Machine-learning estimates for materials that may not exist:

1. cubic CuBi2S4 (Fd-3m): ML-r2SCAN meta-GGA imaginary dielectric function ε2 (interband only) at 2 eV 3.54
2. hexagonal HfNiTi (P6_3/mmc): ML-r2SCAN meta-GGA imaginary dielectric function ε2 (interband only) at 2 eV 21.8